Estimates, from a fitted model

For each compound: ML-estimated Debye temperature [kelvin]; ML-estimated point of fusion [K]
BaRu<sub>2</sub> = 157 1300
HfBe5 = 628 2000
V<sub>2</sub>PtO<sub>7</sub> = 351 1200
Sr<sub>3</sub>ZnPtSe<sub>6</sub> = 225 1300
CaBiF = 200 1200
Cd<sub>2</sub>Zn<sub>2</sub>O<sub>7</sub> = 394 1200
Ni<sub>6</sub>W<sub>6</sub>Ge = 386 1900
LuInPd2 = 231 1800
N2AgP = 511 1300
Lu<sub>0.7</sub>Tm<sub>0.3</sub> = 182 1700
EuGe2Ir2 = 228 1800
ScB0.15P0.85Ir = 323 2000
LaCu<sub>4</sub>Bi<sub>8</sub> = 148 810
EuDy<sub>2</sub>S<sub>4</sub> = 270 1900
Ti0.75Mo0.25 = 267 1700
cubic Pb<sub>0.1</sub>Sn<sub>0.85</sub>Se<sub>0.15</sub>Te<sub>0.9</sub> (space group Fm-3m, #225) = 189 960
Tb<sub>0.45</sub>La<sub>0.55</sub>RhIn<sub>5</sub> = 239 1400
Ba3FeRhO6 = 325 1700
F2 = 157 78
YbNd2Sb2 = 202 2000
VPd = 398 1800
GdZn0.57Ga0.43 = 236 1300
Al<sub>2</sub>SiO<sub>4</sub>(OH)<sub>2</sub> = 806 1300
BaSn<sub>0.06</sub>Ge<sub>2.94</sub> = 246 1100
Si<sub>3</sub>Sr<sub>2</sub>Zr = 360 1700
cubic Ga<sub>3</sub>Pr (space group Pm-3m, #221) = 273 1300
ErB4Ir = 524 2300
Co<sub>3</sub>Te<sub>2</sub> = 238 1200
V2PtAu = 313 1700
cubic Fe<sub>0.2</sub>Os<sub>1.8</sub> (space group Pm-3m, #221) = 450 2900
CeMgSi = 312 1600
RbLu(WO4)2 = 292 1500